Machine-learning estimates, not calculations

Compound, Symmetry, System, Theory, Remark, Result
monoclinic HfO2, P21/c, nearest-neighbor pair of I replacing an O atom and C substituting for O, estimated HSE06, -, "complex binding energy, C_O(-2) + I_O(+1) → C_O–I_O(-1) 1.1 eV"
cuprite Cu2O, -, nearest-neighbour pair of the C-on-O substitution and substitutional Ga on the Cu site, ML-estimated HSE06, -, "binding energy, neutral complex from neutral partners 2.29 eV"
wurtzite BeO, -, As interstitial in charge state -1, estimated r2SCAN, -, hopping barrier for long-range diffusion 1.35 eV
HfZrO4, Pc, "complex of In at a Zr site and Ta on the Zr site, an ordered alloy", surrogate HSE06, -, association energy for In_Zr(0) + Ta_Zr(+1) → In_Zr–Ta_Zr(+1) 0.08 eV
corundum (Al2O3), -, nearest-neighbor pair of a vacancy on the O site and Ba replacing an Al atom, ML-HSE06, -, equilibrium binding energy at the valence band's top 1.64 eV
wurtzite AlN, -, single Sr atom replacing Al immediately neighbouring substitutional Cl on the N site, ML-estimated HSE06, -, binding energy with pair and constituents neutral 4.68 eV
tetragonal SrTiO3, -, Fe on the Ti sublattice in the first coordination shell of P on the O sublattice, surrogate HSE06, shallow levels aren't counted, thermodynamic charge transition level (+7/+6) from the valence band 0.75 eV
β-Ga2O3, -, calcium in place of one gallium atom paired with a gallium vacancy, ML-estimated HSE06, -, binding energy associated with Ca_Ga(-1) + v_Ga(+1) → Ca_Ga–v_Ga(0) 0.91 eV
TaC, Fm-3m, "Mo substituting Ta and migrating via a Ta vacancy, rock-salt", ML-estimated r2SCAN, -, kinetic barrier to long-range diffusion 4.99 eV
zinc-blende ZnS, F-43m, Sc substituting for Zn paired with a S vacancy, surrogate HSE06, shallow levels aren't counted, E_C − ε(+1/0) 1.07 eV
rutile SnO2, P42/mnm, Nb on Sn's site next to S on O's site, ML-HSE06, -, "binding energy, neutral complex from neutral partners -0.02 eV"
tungstenite (WS2), P63/mmc, single H interstitial and In on the W sublattice on neighbouring sites, surrogate HSE06, -, neutral-state association energy 1.85 eV
zinc blende cadmium telluride, F4̄3m, defect pair of Cd-site Y and vanadium in an interstitial position, estimated HSE06 hybrid DFT, -, pair binding energy for Fermi energy at mid-gap (isolated defects minus complex) -0.14 eV
4H-SiC, -, Al at a site normally held by Si paired with the Bi_Si substitutional defect at nearest-neighbour distance, ML-estimated HSE06, -, stabilization energy of the pair in Al_Si(-1) + Bi_Si(+1) → Al_Si–Bi_Si(0) 0.49 eV
germanium, -, C atom at an interstitial site next to a Mn_i interstitial, estimated HSE06, -, reaction energy gain for C_i(-1) + Mn_i(0) → C_i–Mn_i(-1) 1.79 eV
sinoite (Si2N2O), -, La on Si's site next to Sc on Si's site, ML-estimated HSE06, -, binding energy (positive if they attract) (Fermi level at mid-gap) -0.51 eV
InGaZnO4, P2/m, "nearest-neighbor pair of zinc in place of one gallium atom and a N_O substitution, an ordered alloy", ML-predicted HSE06, -, "energy lowering upon pairing, N_O(+4) + Zn_Ga(0) → N_O–Zn_Ga(+4) 2.43 eV"
litharge-type SnO, -, Hf_Sn-Y_Sn pair, surrogate HSE06, -, charge-conserving binding energy for Hf_Sn(0) + Y_Sn(+1) → Hf_Sn–Y_Sn(+1) 0.03 eV
diamond cubic Si, Fd-3m, one Ga atom in place of a host Si atom paired with the B-on-Si substitution at nearest-neighbour distance, surrogate HSE06, shallow levels aren't counted, ε(0/-1) above the valence band maximum 0.21 eV
GaSb, F-43m, "W(i)^+1, zinc-blende", ML-estimated HSE06, -, long-range migration barrier 0.97 eV
wurtzite GaN, -, one C atom in place of a host N atom next to Hf substituting for Ga, ML-HSE06, -, binding energy of the complex formed via C_N(-1) + Hf_Ga(+1) → C_N–Hf_Ga(0) 0.5 eV
monoclinic ZrO2, P21/c, Sn_Zr substitution beside Li at a Zr site, estimated HSE06, shallow levels aren't counted, location of ε(-3/-5) above the valence band edge 4.63 eV
zinc-blende InP, F-43m, nearest-neighbour configuration of the Hf-on-In substitution and Cd at a site normally held by In, estimated HSE06, -, binding energy associated with Cd_In(-1) + Hf_In(+1) → Cd_In–Hf_In(0) 0.32 eV
bulk 2H-WSe2, -, Ti substituting for W as a nearest neighbour of the O-on-Se substitution, ML-estimated HSE06, shallow levels aren't counted, E(-1/-2) − E_VBM 0.73 eV
rhombohedral LaAlO3, -, Cd on Al's site next to a vacancy of Al, surrogate HSE06, -, energy released by the reaction Cd_Al(-1) + v_Al(-3) → Cd_Al–v_Al(-4) -0.38 eV
zinc-blende GaAs, F-43m, complex of Ba at a Ga site and the Ga vacancy, ML-HSE06, -, energy released by the reaction Ba_Ga(0) + v_Ga(0) → Ba_Ga–v_Ga(0) 1.68 eV
ZrSiO4, I41/amd, As_Zr-La_Zr complex, ML-predicted HSE06, shallow levels aren't counted, ε(+1/0) referenced to the valence band edge 0.4 eV
diamond, -, complex of Ti on the C sublattice and interstitial Mn at nearest-neighbour separation, surrogate HSE06, -, "binding energy, neutral complex from neutral partners 2.2 eV"
fluorite CeO2, -, K interstitial next to In substituting for Ce, estimated HSE06, -, binding energy in the neutral charge state 3.46 eV
zinc-blende BAs, -, Al on B's site next to F on As's site, surrogate HSE06, shallow levels aren't counted, transition level above valence band (-1/-2) 1.66 eV
"In0.5Ga0.5As, with In and Ga in alternate (001) planes (the real alloy is mostly random)", -, first-neighbour pair formed by the Te-on-As substitution and La at a site normally held by Ga, ML-predicted HSE06, -, reaction energy gain for La_Ga(0) + Te_As(+1) → La_Ga–Te_As(+1) 0.03 eV
rutile TiO2, -, In_Ti-Si_O complex, ML-estimated HSE06, shallow levels aren't counted, thermodynamic charge transition level (+3/-1) from the valence band 2.6 eV